Calculated results with some random noise added

monoclinic HfO2 (P21/c), Sn on Hf's site next to a vacancy of O | approximate hybrid DFT (HSE06) | ε(2+/0) − Ev 3.02 eV